Surrogate-model predictions

alpha-quartz GeO2 (P3121), I on O's site next to Si on O's site by surrogate HSE06 hybrid DFT -> binding energy (positive if they attract) (I_O(+1) + Si_O(+1) → I_O–Si_O(+2)) 0.85 eV
zinc-blende indium monophosphide (F-43m), phosphorus on the indium site next to chromium at an interstitial site by ML-HSE06 hybrid DFT -> binding energy (positive if they attract) (Fermi level at mid-gap) 0.49 eV
cubic yttrium sesquioxide (Ia-3), gallium-on-yttrium substitution next to an yttrium vacancy by surrogate HSE06 hybrid DFT -> binding energy (positive if they attract) (Ga_Y(0) + v_Y(0) → Ga_Y–v_Y(0)) 0.9 eV
monoclinic indium gallium zinc oxide (P2/m), niobium-on-gallium substitution next to hydrogen at an interstitial site, long-range-ordered alloy by estimated HSE06 hybrid DFT -> binding energy (positive if they attract) (Nb_Ga(+2) + H_i(+1) + 2 e⁻ → Nb_Ga–H_i(+1)) -0.38 eV